(0 0 1) Au1 Pd2 Pt9 surface (P4/mmm, #123) by ML-r2SCAN meta-GGA → surface energy per unit area 1.57 J m⁻²
Si2 Th3 (P4/mbm, #127) by ML-r2SCAN meta-GGA → estimated band gap Eg 0.00 eV
Mg3 O2 Se1 (Cmc2_1, #36), Cl on the O site (Cl_O) by ML-HSE06 hybrid DFT (remark: further charges may be stable) → (1+/0) level relative to the valence band maximum 3.81 eV
(1 1 0) Lu1 Pu6 Y1 surface (Fm-3m, #225) by ML-r2SCAN meta-GGA → work function 3.13 eV
chromium(III) nitride (CrN) (Fm-3m, #225), neutral vacant Cr site (Va_Cr), Cr-rich by ML-r2SCAN meta-GGA → defect formation enthalpy ΔHf 3.74 eV
amorphous Ge47Te25Se28 by ML-r2SCAN+rVV10 (remark: a learned potential made the glass) → dens. 5.12 g/cc
orthorhombic BiTaO4 (100)/orthorhombic MgSiN2 (120) junction, lattice match 2 by ML-r2SCAN+rVV10 with HSE06 band edges → Ev(BiTaO4) - Ev(MgSiN2) -1.01 eV
Pu3SnO8 (P-62m) by ML-r2SCAN meta-GGA → high-frequency relative permittivity 6.10